Surrogate-model predictions

Au (111) (Fm3̄m)/NiB (010) (Cmcm) stack by ML-r2SCAN+rVV10 => work per unit area to separate the interface into two free surfaces 2.31 J/m^2